According to ML-r²SCAN+rVV10, bilayer MnFeS4 (remark: this method failed a lab check) has a work of separation of 0.449 J/m².
At the ML-HSE06 + SOC level, the Al₀.₅₆₂₅Ga₀.₄₃₇₅As₀.₀₆₂₅Sb₀.₉₃₇₅–InAs heterointerface, strained to InP (001) (remark: this method failed a lab check) shows a hole barrier from the first layer into the second of 0.46 eV.
At the ML-r²SCAN with HSE06 band edges level, an As atom occupying an O lattice site (As_O) in lanthanum oxysulphate (C2/c) (remark: further charges may be stable) shows a transition level above valence band (0/-1) of 3.25 eV.
At the ML-r²SCAN with hybrid band edges level, amorphous Ca0.7Ti0.3Te1.3 on GaN (remark: a learned potential made the glass; this method failed a lab check) shows an electron barrier of 1.12 eV.
At the ML-r²SCAN+U and HSE06 level, FeAlB₂As₄O₁₆ (Cc) shows a static dielectric constant of 6.08.
According to ML-r2SCAN, TlCuFe₂Se₂S₂ (Pm) has an electronic permittivity by r2SCAN of 10.0.
At the ML-r²SCAN+rVV10 level, non-crystalline Hf₁₉.₃Y₇Nb₇O₆₆.₇ (remark: a learned potential made the glass) shows a formation energy of -3.59 eV/atom.
At the ML-BEEF-vdW, on RPBE's structures level, the Zn₅Ir (131) surface (Cmmm) shows an adsorption energy of S by BEEF-vdW of -1.13 eV.
According to ML-r²SCAN+rVV10, amorphous Hf76Pb11Ge8Si5 oxide (remark: a learned potential made the glass) has a density of 8.56 g/cm³.
At the ML-r2SCAN level, Mg4AuHg (Pmc21) shows a resistivity at 300 K of 10.0 μΩ cm.
At the ML-r2SCAN level, a neutral vacancy on the Sc sublattice (V_Sc) in Sc₅Ge₃ (I4/mcm) (Sc-rich growth conditions) shows a formation energy of 1.64 eV.
At the ML-HSE06 level, non-crystalline Mg₂₁Al₁₅Si₆.₉O₅₇.₂ (remark: a learned potential made the glass) shows a predicted gap with tail states of 4.94 eV.
At the ML-r²SCANh level, Mn₃Sb₂ (I4₁/acd) shows a predicted band gap of 0.76 eV.
According to ML-r2SCAN, largely disordered Zr3Ni on amorphous HfO2 with 4.5 O/nm² between them (remark: a learned potential made the glass) has a unrelaxed work of separation of 3.73 J/m².
At the ML-r²SCAN+rVV10 level, a Td-MoTe₂ contact to 1L-PdS₂ shows a unrelaxed work of separation of 0.28 J/m².
According to ML-HSE06, the CeReO₄ (001) surface (I4₁/a) (from the bulk band edges) has an ionization potential of 5.67 eV.